Within ML-r²SCAN, a-Al2O3 with a MoY metal gate (remark: a learned potential made the glass) is found to have an unrelaxed work of separation of 3.23 J/m^2.

The (111) surface of BaSrFe2O6 (P4/mmm) was studied in ML-RPBE, where its hydrogen adsorption energy calculated with the RPBE functional equals -1.42 eV.

CuMn(PO4)2 (P1) was studied in ML-HSE, where its predicted bandgap energy equals 1.77 eV.

cubic W4RhTe8 (F-43m) was studied in ML-r²SCAN+rVV10, where its bulk modulus B equals 73 GPa.